* U(HPO$_3$)$_2$ (P$\bar{3}$m1): ML-r2SCAN+rVV10 B$_0$ 40.2 GPa
* Ti$_4$Ni$_4$Zn (I4/mmm): ML-DFT (r2SCAN) B$_0$ 162 GPa
* Ga$_2$WN$_4$ (Pmn2$_1$): ML-DFT (r2SCAN) B$_0$ 141 GPa
* V$_2$Cr$_3$InSi$_3$Ru (R$\bar{3}$m): ML-DFT (r2SCAN) B$_0$ 135 GPa
* Ba$_2$LaUCu$_3$O$_{11}$ (I222): ML-DFT (r2SCAN) B$_0$ 119 GPa
* C10H7Cu3Cl2N2S (C2/m): ML-r2SCAN+rVV10 B$_0$ 21.9 GPa
* Na$_2$SrCdP$_2$ (Pmc2$_1$): ML-DFT (r2SCAN) B$_0$ 41.9 GPa
* Y$_2$Ag$_2$In (P4/mbm): ML-DFT (r2SCAN) B$_0$ 73 GPa
* Li$_2$TcCl$_6$ (P$\bar{3}$1m): ML-r2SCAN+rVV10 B$_0$ 23.0 GPa
* Al$_4$Ag$_3$Au$_5$ (P$\bar{3}$m1): ML-DFT (r2SCAN) B$_0$ 123 GPa
* HfGaAl$_2$ (I4/mmm): ML-DFT (r2SCAN) B$_0$ 113 GPa
* IrPtSi$_2$ (Pmc2$_1$): ML-DFT (PBEsol) B$_0$ 219 GPa